Surrogate-model predictions for real and hypothetical materials.

Fr3In4K3Li2O12 (space group P-1) by ML-DFT-HSE06 => estimated energy band gap 3.2 eV
BiCl4I (space group C2/c) by ML-DFT-HSE06 => estimated energy band gap 3.2 eV